Values estimated by a neural network for possibly hypothetical materials:

ML-HSE06 predicts that Ba2ClO5ScZr (P4mm, #99) has a predicted band gap of 4.9 eV.
ML-HSE06 predicts that K2N2Po (R-3m, #166) has a predicted band gap of 1.5 eV.
ML-HSE06 predicts that C12H38B4N2O6 (P-1) has a predicted band gap of 7.4 eV.
ML-HSE06 predicts that Al2O7Zr2 (P2/m, #10) has a predicted band gap of 5.1 eV.
ML-DD-r²SCANH with spin-orbit coupling gives Sn2Sr3 (P43212, #96) a predicted band gap of 0.7 eV.
ML-HSE06 predicts that AlB3Ga3N7 (I-42m, #121) has a predicted band gap of 4.3 eV.
ML-HSE06 gives Ba2CaSb2 (P-3m1, #164) a predicted band gap of 0.7 eV.
ML-HSE06 gives BBa2BeHKN3 (Cm, #8) a predicted band gap of 2.9 eV.
ML-HSE06 gives Be3(PO4)2 (R3) a predicted band gap of 8.4 eV.
ML-HSE06 gives Ag3F12GeHg2K (C2, #5) a predicted band gap of 2.3 eV.
ML-G0W0 with spin-orbit coupling gives Au2S2Se2SiZn (C2, #5) a predicted band gap of 2.5 eV.
ML-HSE06 predicts that K3Li2Ga5Si2Ge3O20 (P31c) has a predicted band gap of 5.2 eV.